Estimated by a model fitted to DFT

Within ML-r2SCAN+rVV10, a Ti3SiC2(10-12)/Zr(10-11) junction is found to have a separation work of 4 J/m².
Within ML-r2SCAN+rVV10, the MoB2(10−14)–Sr(111) interface (remark: this method has passed no lab check, and failed one on pairs that react) is found to have an ideal work of separation (W_sep) of 2.2 J/m².
an YGe3(010)/Ca(111) junction was studied in ML-r2SCAN+rVV10, where its separation work equals 2.2 J/m².
Cmcm ScSi(010) on Pm-3m LaZn(110) was studied in ML-r2SCAN+rVV10, where its separation work equals 1.7 J/m².
a TiB(001)/AuSn(10-11) junction was studied in ML-r2SCAN+rVV10, where its separation work equals 3.1 J/m².
Within ML-r2SCAN+rVV10, a Ru(10-10)/CaO(100) junction (remark: this method failed a lab check: work of separation) is found to have a separation work of 1.2 J/m².
Within ML-r2SCAN+rVV10, a CoGa(111)/Ca(111) junction is found to have a separation work of 3.1 J/m².
a FePd(101)/Gd2BiO2(001) junction was studied in ML-r2SCAN+rVV10, where its separation work equals 2.9 J/m².
Within ML-r2SCAN+rVV10, a LiAlSi(100)/monoclinic Ga2O3(100) junction is found to have a separation work of 1.1 J/m².
an ErMg(111)/PtGe2(101) junction was studied in ML-r2SCAN+rVV10, where its separation work equals 3.1 J/m².
Within ML-r2SCAN+rVV10, a cubic CsPbBr3(100)/BaHfN2(001) junction is found to have a separation work of 0.8 J/m².
an YAg(110)/ThCl4(101) junction was studied in ML-r2SCAN+rVV10 (remark: this method failed a lab check: work of separation), where its separation work equals 0.8 J/m².